Estimated by a model fitted to DFT

Compound  Method  Remark  Work of separation W$_{sep}$ [J/m2]
P4/nmm indium bismuthide (102)/Pm-3m TbZn(110) stack  ML-r2SCAN+rVV10  -  1.6
P63/mmc Ru(0001) on Pmmm KAuO2(001)  ML-r2SCAN+rVV10  this method failed a lab check: work of separation  0.5
P6$_{3}$22 nickel nitride (0001)/P4$_{1}$2$_{1}$2 tellurium dioxide (100) stack  ML-r2SCAN+rVV10  this method failed a lab check: work of separation  1.4
I4$_{1}$/a SrZnF$_{4}$(101)/I4$_{1}$/a calcium tungstate (101) stack  ML-r2SCAN+rVV10  -  1.6
Cmcm YSi(010) on I4/mcm CsN3(112)  ML-r2SCAN+rVV10  this method failed a lab check: work of separation  1.1
Fm-3m Ir(111) on Im-3m Fe(110)  ML-r2SCAN+rVV10  -  5.7
P4$_{2}$/mnm iridium oxide (101)/I4$_{1}$/a strontium tungstate (101) stack  ML-r2SCAN+rVV10  this method failed a lab check: work of separation  0.9
Cmcm LaRh(010)/R-3m Ba$_{2}$NF(10-14) stack  ML-r2SCAN+rVV10  this method failed a lab check: work of separation  1.3